Compound	Space group	System	Functional	Remark	Result
SrTe(100) deposited on SnTe(111)	-	-	ML-r2SCAN+rVV10	this method failed a lab check	W_sep 0.5 J/m2
V(110)–rhombohedral trifluoride-type AlF3(11−20) interface	-	-	ML-r2SCAN+rVV10	this method failed a lab check	W_sep 1.1 J/m2
O14Ru6TaTi2	Im-3m	-	ML-r2SCAN	-	estimated Eg 0.0 eV
OTiZr3(310) surface	Pm-3m	-	ML-r2SCAN+rVV10	-	work function φ 3.5 eV
Ag2Au3Ru5Si7	I4/mcm	-	ML-r2SCAN	-	estimated Eg 0.0 eV
CO3Rh12Yb4(210) surface	Pm-3m	-	ML-r2SCAN	-	ΔE_OOH* (r2SCAN) 2.5 eV
C5Zr6(110) surface	C2/c	-	ML-r2SCAN	-	specific surface energy 2.5 J/m2
NiSi2(110) contact on TlBiTe2(0001)	-	-	ML-r2SCAN+rVV10 with HSE06 band edges	this method failed a lab check	Schottky barrier height for electrons -0.1 eV
copper metagermanate (CuGeO3)	R-3	-	ML-PBEsol+U	-	high-frequency dielectric constant 3.4
DyNaS2	R-3m	I_S defect, in the growth that favours it most	ML-r2SCAN+rVV10 with HSE06 band edges	further charges may be stable	E_form (EF at midgap) 0.1 eV
amorphous Ta-O-N (N/(N+O) = 0.16)	-	-	ML-r2SCAN+rVV10	a learned potential made the glass	formation energy per atom -2.7 eV per atom
Be3MnO4	Pmmm	-	ML-r2SCAN+U	-	average electron effective mass 0.5 m_e